Surrogate-model predictions

monoclinic HfO2, Ni_Hf-W_Hf complex; estimated HSE06 (remark: shallow levels aren't counted); ε(-2/-3) above the valence band maximum 5.11 eV
4H-SiC, complex of La at a site normally held by C and one In atom in place of a host Si atom at nearest-neighbour separation; ML-HSE06 (remark: shallow levels aren't counted); transition level above valence band (-1/-2) 2.8 eV
cubic BN, nearest-neighbour configuration of the Zr-on-B substitution and the Cl_N substitutional defect; ML-predicted HSE06 (remark: shallow levels aren't counted); +3/+2 thermodynamic level (from VBM) 2.65 eV
β-Si3N4, complex of a hafnium atom occupying a silicon site and sulfur replacing a nitrogen atom; ML-HSE06 (remark: shallow levels aren't counted); transition level above valence band (0/-1) 4.05 eV
HfZrO4 (Pc), In on Hf's site next to Ti on Hf's site, an ordered alloy; estimated HSE06 (remark: shallow levels aren't counted); energy of the +1/0 transition above the valence band top 0.63 eV